Na₃La₂YS₆ in C2/m; ML-DFT-r2SCAN (remark: without LO-TO splitting); highest zone-center phonon frequency: 275 cm⁻¹